RbEuI3(100) surface in Cmcm; ML-r2SCAN; ionization potential: 3.29 eV
bilayer CrFeCl5; ML-r²SCAN+rVV10 (remark: this method failed a lab check); work of separation W_sep: 0.202 J m⁻²
PdZr3As8 in C2/m; ML-r²SCAN+rVV10; estimated band gap E_g: 0.00 eV
CaNiAl4O8 in P2_1/m; ML-HSE06; ε_∞: 3.21